Surrogate-model predictions

* zinc-blende GaAs, interstitial germanium diffusion, -2 charge state: surrogate hybrid DFT (HSE06) migration barrier 1 eV
* β-Ga₂O₃, V_Ga-mediated Li_Ga diffusion, -5 charge state: ML-predicted hybrid DFT (HSE06) migration barrier 1.61 eV
* zinc-blende ZnTe, interstitial antimony diffusion, +1 charge state: surrogate DFT (r2SCAN) migration barrier 0.62 eV
* orthorhombic YF₃, V_F-mediated I_F diffusion, +1 charge state: ML-predicted DFT (r2SCAN) migration barrier 1.63 eV